Compound, Space group, Theory, Remark, Result
Bi2OSe2, P4/nmm, ML-r²SCAN+rVV10, -, direction-averaged coefficient of linear thermal expansion (CLTE) at 300 K 15.3 ppm/K
"crystalline TiVN2 in contact with a-HfO2, with 2 interfacial O atoms per nm²", -, ML-r2SCAN, a learned potential made the glass, unrelaxed work of adhesion 3.05 J/m2
CsBiO2, R-3m, ML-r2SCAN, -, K0 50.6 GPa
BaGePd2Au2, P3, ML-MS2, -, estimated band gap Eg 0.00 eV
"ReSi in contact with a-Al2O3, with 7 interfacial O atoms per nm²", -, ML-r2SCAN, a learned potential made the glass, unrelaxed work of adhesion 2.24 J/m2
Na4CaSn4O13, R3m, "ML-r²SCAN, quasi-harmonic to first order", -, mean linear thermal expansion coefficient at 300 K from r2SCAN 12.5 ppm/K
Ca2TbDy3S8, Cm, ML-r2SCAN, -, effective mass of a hole (m*h) 0.91 m₀
RbLiTe, P4/nmm, ML-HSE06, -, estimated band gap Eg 3.12 eV
amorphous Y44Ta42Si14 oxide, -, ML-HSE06, a learned potential made the glass, estimated Eg (with band tails) 5.01 eV
Rb3Nd3Mo2O12, P21, ML-r2SCAN, -, formation energy -2.76 eV per atom
"junction between LaYO3 and NaxAg1−xTaO3 (x = 0.5), pseudomorphic on SrTiO3(001)", -, an ML model of a dielectric-dependent hybrid + spin-orbit coupling, this method failed a lab check, hole barrier from LaYO3 into Na0.5Ag0.5TaO3 -0.47 eV
crystalline Ir3Al in contact with a-Al2O3, -, ML-r2SCAN, a learned potential made the glass, unrelaxed work of adhesion 1.98 J/m2